{"formula": "F-43m NbFeSb(110) on P-3m1 Mg3Nb6O11(0001)", "xc": "ML-r2SCAN+rVV10 with HSE06 band edges", "valence band offset (NbFeSb relative to Mg₃Nb₆O₁₁) [eV]": -0.17}
{"formula": "Al(001) on LiYF₄(101) (scheelite type)", "xc": "ML-r2SCAN+rVV10 with HSE06 band edges", "n-type Schottky barrier height [eV]": 3.41}
{"formula": "CaGeN₂(101)/cubic HfO₂(110), coincidence cell 3", "xc": "ML-r2SCAN+rVV10", "remark": "this method failed a lab check", "work of separation W_sep [J m-2]": 2.19}
{"formula": "a-Ta₂O₅-SrO-SiO₂ (molar ratio 52.7:36.6:10.7)", "xc": "ML-r2SCAN", "remark": "a learned potential made the glass", "static k value": 15.6}
{"formula": "Cd₃Al₃NO₁₂", "sg": "P1, No. 1", "case": "(1 0 2) slab", "xc": "ML-r2SCAN", "oxygen adsorption energy calculated with the r²SCAN functional [eV]": 2.17}
{"formula": "Al₃MgNOF₁₂", "sg": "P1, No. 1", "xc": "ML-r2SCAN+rVV10", "predicted Eg [eV]": 2.47}
{"formula": "Ba8TiCu2Pd4", "sg": "P3m1", "xc": "ML-r2SCAN", "E_form [eV per atom]": -0.30}
{"formula": "Rh₃CuTl₂O₈", "sg": "P6₃/mmc, No. 194", "xc": "ML-r2SCAN", "G-modulus [GPa]": 34.8}